Output of a DFT surrogate for materials that may not exist (not simulated directly):

Crystal, Symmetry, Case, Functional, Remark, Result
amorphous Y0.6Be0.4O1.3 on 4H-SiC, -, -, ML-r²SCAN with hybrid band edges, a learned potential made the glass; this method failed a lab check, ΔE_c (barrier for electrons) 0.62 eV
AlAs8BHg3, P1, -, ML-r²SCANh, -, static dielectric constant κ 16.5
H2O4Se, P21/c, -, ML-r²SCAN+rVV10, -, electron effective mass 0.65 m₀
NaLiSiF6, P312, -, "ML-r²SCAN, quasi-harmonic to first order", -, r2SCAN-calculated average linear thermal expansivity at T = 300 K 25.1 ×10⁻⁶ K⁻¹
LiNbMoO6, Pbcn, Mo vacancy, ML-r²SCAN with HSE06 band edges, further charges may be stable, acceptor ionization energy (-/0) 2.18 eV
InO4U, P-3m1, "(10-12) face, from the bulk band edges", ML-r²SCAN+U, -, VBM depth below vacuum 6.09 eV
"HfN(100) grown on t-ZrO2(001), coincidence cell 2", -, -, ML-r²SCAN+rVV10, this method failed a lab check, W_sep 2.01 J/m²
AsGa3In28O48, P21, -, ML-r2SCAN, -, effective hole mass 8.3 m₀
AuGa3In4Ni8, P-42m, -, ML-PBEsol, -, predicted band-gap energy 0.00 eV
F2LaS2Y, P63mc, (10-10) face, ML-r2SCAN, -, VBM depth below vacuum 6.00 eV
non-crystalline Se50Te24Ge17As9, -, -, an ML model of a learned potential, -, density 4.47 g cm⁻³
K2NbCu3HgS6, P21/c, -, ML-r²SCAN+rVV10, -, predicted band-gap energy 1.54 eV
MgMn5S6, C2/m, evaluated at temperature T = 300 K, ML-r2SCAN, -, isotopically pure lattice thermal conductivity 3.9 W/m·K
HgS4W2, R3, -, ML-HSE06, -, clamped-ion dielectric permittivity ε(∞) 10.9
Cu3Na2P2Rb, R-3m, -, ML-r2SCAN, -, E_f -0.39 eV/atom
amorphous Si84Al9Ta7 oxynitride with 27% N, -, -, ML-r2SCAN, a learned potential made the glass, predicted E_gap (incl. tail states) 2.85 eV
Na3Pu2S6Y, C2/m, -, ML-r²SCAN+rVV10, -, electron effective mass 17.4 m₀
Ga2SnSe4, I4/m, at 300 K, ML-r²SCAN+rVV10, -, isotopically pure lattice thermal conductivity 1.52 W/m·K
GaGeLa, I41md, -, ML-r2SCAN, -, bulk modulus 76 GPa
C10H10AgN3O5, P-1, -, ML-r²SCAN+rVV10, -, bulk modulus 20.1 GPa
F6ScU, Fm-3m, -, ML-r²SCAN+U, -, electron effective mass 2.00 m₀
CaIr2Al3, Cmcm, -, ML-r2SCAN, -, bulk modulus 118 GPa
Al3NbO6, C2/m, (20-1) surface, ML-r²SCAN+rVV10, -, surface energy 1.45 J/m²
Ir2Rh2Sr, I4/mmm, -, ML-PBEsol + SOC, -, room-temperature resistivity 36.1 micro-ohm cm